Read every value below as a machine-learned estimate of what the stated method would give, not as a calculation or measurement. Some random noise has been added.

ML-predicted HSE06 pair binding energy (energy of the isolated neutral defects minus that of the neutral pair) for the first-neighbour pair formed by one Na atom in place of a host Ge atom and P substituting for Ge in Ge: 2.13 eV.
Estimated binding energy (neutral pair relative to its separate neutral parts, positive if bound) for interstitial Zr paired with the Ge_N substitutional defect at nearest-neighbour distance in Si2N2O (Cmc21) (ML-predicted HSE06): 4.50 eV.
Note that the ML-predicted r2SCAN work of adhesion (energy per area to part the interface into relaxed surfaces, leaving the impurity where the energy is lower) for an interface holding H at 6.5 atoms per nm² between Pd(111) and SrSnO3(001) (orthorhombic perovskite structure) (remark: not checked against measurements) is 0.67 J/m2.
Our ML-predicted r2SCAN estimate of the segregation energy per atom (most stable interface position minus a position inside the semiconductor) for a substitutional Sn atom at the buried interface of Cu2As-covered Si(001) (remark: an idealized interface) is -0.5 eV.
Estimated binding energy (separated minus paired, all defects neutral) for a defect pair in SiGe (F-43m) with Ba at a site normally held by Ge next to As on the Si sublattice (ML-predicted HSE06): 2.1 eV.
